Machine-learning estimates, not calculations

When orthorhombic NiB(010) deposited on cubic NdMg2(110) is calculated with ML-r²SCAN+rVV10, the work of separation W_sep is 2.7 J m-2.
When Pm-3m RbAu(110) on Fd-3m ZnCr2O4(100) is calculated with ML-r²SCAN+rVV10, the work of separation W_sep is 1.4 J m-2.
When cubic TiIr3(110) deposited on cubic BaS(100) is calculated with ML-r²SCAN+rVV10 (remark: this method failed a lab check: work of separation), the work of separation W_sep is 1.5 J m-2.
We ran ML-r²SCAN+rVV10 on tetragonal TiAl(001) deposited on tetragonal Ir3Si(101) and found that its work of separation W_sep is 6 J m-2.
We ran ML-r²SCAN+rVV10 on cubic YP(100) deposited on hexagonal SrPd5(0001) and found that its work of separation W_sep is 2.5 J m-2.
When Pnnm InS(010) on P21/m In6S7(100) is calculated with ML-r²SCAN+rVV10, the work of separation W_sep is 0.9 J m-2.
When rhombohedral TlBiTe2(0001) deposited on monoclinic Te2O5(100) is calculated with ML-r²SCAN+rVV10, the work of separation W_sep is 0.6 J m-2.
When cubic PdAs2(110) deposited on tetragonal InGaAs2(100) [zincblende (110)] is calculated with ML-r²SCAN+rVV10 (remark: this method failed a lab check: work of separation), the work of separation W_sep is 1.3 J m-2.
We ran ML-r²SCAN+rVV10 on Fm-3m BaTe(100) on I-42d CaGeN2(001) and found that its work of separation W_sep is 0.7 J m-2.
When tetragonal Gd2BiO2(103) deposited on orthorhombic Pd3S(111) is calculated with ML-r²SCAN+rVV10, the work of separation W_sep is 2.1 J m-2.
When trigonal ZrSe2(0001) deposited on hexagonal ZnS(0001)A is calculated with ML-r²SCAN+rVV10, the work of separation W_sep is 0.1 J m-2.
We ran ML-r²SCAN+rVV10 on hexagonal NbGe2(10-10) deposited on orthorhombic AlTaO4(010) (remark: this method failed a lab check: work of separation) and found that its work of separation W_sep is 1.5 J m-2.
When hexagonal Sm(0001) deposited on tetragonal Mo5Ge3(110) is calculated with ML-r²SCAN+rVV10, the work of separation W_sep is 3.4 J m-2.
When I41/amd WB(001) on Fd-3m Ag2MoO4(110) is calculated with ML-r²SCAN+rVV10 (remark: this method failed a lab check: work of separation), the work of separation W_sep is 1.9 J m-2.
We ran ML-r²SCAN+rVV10 on tetragonal MnPt(101) deposited on orthorhombic LaGaO3(110) (remark: this method failed a lab check: work of separation) and found that its work of separation W_sep is 1.3 J m-2.
When cubic PrMg2(111) deposited on monoclinic TiO(20-1) is calculated with ML-r²SCAN+rVV10, the work of separation W_sep is 1.8 J m-2.
We ran ML-r²SCAN+rVV10 on Sn(100) on Al2O3(11−20) (corundum structure) (remark: this method failed a lab check: a work of adhesion's change between two substrates) and found that its work of separation W_sep is 0.6 J m-2.
We ran ML-r²SCAN+rVV10 on cubic NbC(100) deposited on rhombohedral Ni3C(10-14) and found that its work of separation W_sep is 3.4 J m-2.
When cubic ScAl3(111) deposited on tetragonal AlGaAs2(100) [zincblende (110)] is calculated with ML-r²SCAN+rVV10 (remark: this method failed a lab check: work of separation), the work of separation W_sep is 1.5 J m-2.
When orthorhombic CaBr2(010) deposited on orthorhombic Sr2PdO3(001) is calculated with ML-r²SCAN+rVV10, the work of separation W_sep is 0.3 J m-2.
When orthorhombic SiS2(100) deposited on hexagonal LiO(0001) is calculated with ML-r²SCAN+rVV10, the work of separation W_sep is 0.2 J m-2.
When R-3c Fe2O3(10-11) on R-3c GaF3(01-12) is calculated with ML-r²SCAN+rVV10, the work of separation W_sep is 0.9 J m-2.
When hexagonal Lu(10-10) deposited on orthorhombic Hf3AlN(001) is calculated with ML-r²SCAN+rVV10, the work of separation W_sep is 3.1 J m-2.
When Pm-3n Mo3Ge(111) on R-3m BaNiF6(11-20) is calculated with ML-r²SCAN+rVV10 (remark: this method failed a lab check: work of separation), the work of separation W_sep is 3.2 J m-2.
We ran ML-r²SCAN+rVV10 on P63/mmc ZrNi3(10-10) on P-4m2 Si3Ge(210) [diamond structure (310)] (remark: this method failed a lab check: work of separation) and found that its work of separation W_sep is 3.6 J m-2.
When cubic CaS(100) deposited on tetragonal ZnAl2Se4(100) is calculated with ML-r²SCAN+rVV10, the work of separation W_sep is 0.3 J m-2.
We ran ML-r²SCAN+rVV10 on Fm-3m Co(100) on Cmcm TaB(010) and found that its work of separation W_sep is 5.1 J m-2.
We ran ML-r²SCAN+rVV10 on hexagonal Nb5N6(0001) deposited on hexagonal AlB2(0001) and found that its work of separation W_sep is 3.2 J m-2.
We ran ML-r²SCAN+rVV10 on cubic Al(111) deposited on cubic TiW(110) [bcc (110)] and found that its work of separation W_sep is 3.9 J m-2.
When I4/mmm Ba2SnO4(001) on Pnma Sb2Se3(101) is calculated with ML-r²SCAN+rVV10, the work of separation W_sep is 0.3 J m-2.
When P6/mmm SrPd5(0001) on P6/mmm NbB2(0001) is calculated with ML-r²SCAN+rVV10, the work of separation W_sep is 5.3 J m-2.
We ran ML-r²SCAN+rVV10 on tetragonal TaP(101) deposited on monoclinic Cu6Sn5(110) and found that its work of separation W_sep is 2.2 J m-2.